Estimated by a model fitted to DFT

We ran ML-estimated r2SCAN+rVV10 on a ScPd3 (110)/RuO2 (100) stack and found that its interface separation energy is 3.13 J m⁻².
When a GeSe (100)/AgInSe2 (110) stack is calculated with ML-estimated r2SCAN+rVV10, the interface separation energy is 0.31 J m⁻².
When an Au (110)/As2Te3 (001) stack is calculated with ML-estimated r2SCAN+rVV10 (remark: this method failed a lab check: work of separation), the interface separation energy is 1.06 J m⁻².
When a TmAu (111)/ScAlN2 (100) [wurtzite (11-20)] stack is calculated with ML-estimated r2SCAN+rVV10 (remark: this method failed a lab check: work of separation), the interface separation energy is 1.97 J m⁻².